Estimated by a model fitted to DFT

* polar orthorhombic HfO2, complex of the Li_i defect and one Ti atom in place of a host Hf atom at nearest-neighbour separation: ML-HSE06 complex binding energy with E_F at the host's own trapped hole's level 0.22 eV